Neural-network predictions for real and hypothetical materials.

At the ML-r2SCAN+rVV10 level, Mg(0001) bonded to TaN-terminated Ta₂N(101̄1) (remark: this method failed a lab check) shows a reversible work per unit area to separate the interface into two free surfaces of 1.93 J m⁻².

According to ML-r2SCAN+rVV10 with HSE06 band edges, a H interstitial defect in Bi6 O12 Te1 (space group R3̄) (under the most favorable growth conditions for the defect) (remark: further charges may be stable) has a formation energy for E_F in the middle of the band gap of 0.45 eV.

At the ML-r2SCAN with hybrid band edges level, amorphous Al0.9Y0.1O1.5 on Si (remark: a learned potential made the glass; this method failed a lab check) shows a conduction band offset (Al₀.₉Y₀.₁O₁.₅ relative to Si) of 1.59 eV.

According to ML-DFT-r2SCAN, Ni2Ga3 on InAs(001) has an energy per unit interface area of 1.07 J m⁻².

According to ML-DFT-r2SCAN, Bi2 Ga4 Ru1 Sc2 (space group I4/mmm) has a predicted band gap E_g of 0.00 eV.

According to ML-r2SCAN with hybrid band edges, Zn₀.₆Zr₀.₄O₁.₉ on top of 4H-SiC (remark: a learned potential made the glass; this method failed a lab check) has a conduction band offset (Zn₀.₆Zr₀.₄O₁.₉ relative to 4H-SiC) of -0.13 eV.

According to ML-DFT-r2SCAN, Al₂O₃ with a Lu₃Cu overlayer (remark: a learned potential made the glass) has an ideal work of separation with unrelaxed surfaces of 4.09 J m⁻².

At the ML-DFT-r2SCAN level, H6 K1 Rh1 Zn1 (space group P312) shows a static relative permittivity of 8.0.

According to ML-r2SCAN+rVV10, amorphous 39.4Al₂O₃–54SiO₂–6.6Li₂O (mol%) (remark: a learned potential made the glass) has a Young's modulus (Y) of 100 GPa.

At the ML-DFT-r2SCAN level, Al₂O₃ with a crystalline TaWN₂ overlayer (remark: a learned potential made the glass) shows an ideal work of separation with unrelaxed surfaces of 1.18 J m⁻².

At the ML-r2SCAN with HSE06's shift level, amorphous 52.5SiO₂–38.3SrO–9.3B₂O₃ (mol%) (remark: a learned potential made the glass; this method failed a lab check) shows a predicted optical band gap (Tauc) of 6.31 eV.

According to ML-r2SCAN+D3, a-Si₂₁Sb₃Te₄₇Se₂₉ (remark: a learned potential made the glass) has a formation energy per atom (ΔE_f) of -0.11 eV atom⁻¹.

According to ML-r2SCAN+rVV10, amorphous 34.2Ga₂O₃–65.8SiO₂ (mol%) (remark: a learned potential made the glass) has a mass per unit volume of 3.41 g/cc.

At the ML-DFT-r2SCAN level, a single barium impurity atom in zirconium (space group P6/mmm) shows an impurity solution energy relative to its pure element of 2.39 eV.

At the ML-DFT-r2SCAN level, In1 Ru2 V1(331) surface (space group Fm3̄m) shows a workfunction of 4.34 eV.

According to an ML model of a dielectric-dependent hybrid + spin-orbit coupling, a β-AlGaO₃/β-Al₀.₅In₀.₂₅Ga₁.₂₅O₃ heterostructure, coherently strained to (010)-oriented β-In₀.₂₅Ga₁.₇₅O₃ (remark: this method failed a lab check) has a CBO (β-Al₀.₅In₀.₂₅Ga₁.₂₅O₃ relative to β-AlGaO₃) of -0.78 eV.